Estimates, from a fitted model

# ML-estimated formation enthalpy [eV per atom]; ML-estimated volume per atom [Å³]; ML-estimated compression modulus [GPa]; ML-estimated melting point [K]
Cl₁₀Cs₂K₂RuZn: -1.71 29.3 15.5 693
Ni₁₃Yb: -0.12 11.88 175 1652
F₁₀Mn₂O₅Te₂: -1.93 13.29 28.3 633
Sr3CoSe3O13: -1.87 14.15 67 1255
F₆K₂W: -2.91 15.55 30.3 924
Ba₂O₈Te₃: -1.94 18.31 35.1 1223
CrNi2O5: -1.48 11.13 104 1453
SrW6: 0.16 17.77 211 2745
CsF₆LaMg: -3.93 16.58 43.6 1187
Rb3Ga2P3H2O13: -2.35 13.68 41.4 1066
Br₃Lu: -2.12 33.2 17.7 1227
InLiO₆Te₂: -1.52 14.17 49.3 1140
Ag₉HoP₄: -0.19 17.81 90 1157
AsCa₃CsH₂N₂: -0.87 19.47 36.8 1107
hexagonal GeO₇V₂ (P6₃, #173): -2.18 13.84 48.3 1035
Dy₆S₁₅Se₂Sn₃W: -1.48 21.9 63 1468
Cl₃In: -1.40 26.5 13.4 681
Cs₂I₆LaNa: -1.74 47.2 11.9 902
CuMg: -0.10 15.51 69 1020
Cl₃Tl: -0.82 28.7 12.9 437
O₅Si₃: -2.95 14.38 42.1 1045
Cd₄K: -0.11 26.7 29.9 663
S₂Te: 0.00 26.2 16.3 567
orthorhombic CsFeO₂: -1.78 18.64 55 1492